Approximate values: calculated results with some random noise added.

Estimated Em along [0 1 0] for diffusion of Ni-site Au via Ni vacancies in NiSi (#62, orthorhombic) (approximate r2SCAN): 2.4 eV.
For diffusion of Al-site Mn via Al vacancies in Al (#225, fcc), approximate r2SCAN gives the solute-vacancy binding energy (positive = attractive) as 0.03 eV.
The predicted binding energy Eb (Mg_Hf (q = -2) + Sc_Hf (q = -1) ⇌ (Mg_Hf–Sc_Hf) (q = -3), > 0 is attractive) for Mg on Hf's site next to Sc on Hf's site in HfZrO4 (Pc, an ordered alloy), using approximate r2SCAN, is about -0.40 eV.
With the approximate HSE06 functional, the metastable charge-state transition level (5+/4+) under the CBM for a complex of Ga on the Hf site and C on the O site in HfZrO4 (#7, modeled as an ordered alloy) (remark: the host may rearrange around C_O–Ga_Hf(+5); C_O–Ga_Hf(+5) may not be converged) works out to about 1.85 eV.
[approximate HSE06] The binding energy Eb (neutral defects, > 0 is attractive) for a complex of Y on the Hf site and N on the O site in monoclinic HfO2 (#14) is 2.06 eV.
Approximate r²SCAN+rVV10 with HSE06 band edges puts the valence band offset ΔEv (positive if lower in the substrate) for SrSb2O6(11-20) on GeS(100) at -3.24 eV.
This section concerns a complex of B on the C site and B on the C site in 4H-SiC (#186), whose binding energy Eb (B_C (q = 0) + B_C (q = +1) ⇌ (B_C–B_C) (q = +1), > 0 is attractive) in approximate r2SCAN is 1.3 eV.
Going by approximate r2SCAN, the free energy of grain boundary segregation for gold containing dissolved hafnium at 850 kelvin should be -0.30 eV.
The approximate r2SCAN result for the band offset shift (GaAs − Ge) of substitutional S on the Ge site at the GaAs/Ge(110) interface (1.46×10¹⁴/cm²) (remark: another sort of site lies lower) is 0.39 eV.
Entry for a bilayer with PbBi2Te4 on top of PtSTe (remark: unreliable, as it has next to no gap): approximate r²SCAN+rVV10 with HSE06 band edges conduction band offset ΔEc (positive if lower in the bottom layer) = about -1.28 eV.
If approximate r2SCAN is used for Bi in place of As at the interface of In0.5Al0.5As on In0.5Ga0.5As(001) (1.44×10¹⁴ per cm²), the resulting dopant energy at the interface relative to that in bulk In0.5Ga0.5As is 0.0 eV.
Q: What is the approximate r2SCAN charge-state transition level (+/2-) referenced to the VBM for Ti on In's site next to a vacancy of In in bixbyite In2O3 (Ia-3) (remark: the host may rearrange around Ti_In–v_In(+1))? A: about 0.73 eV.
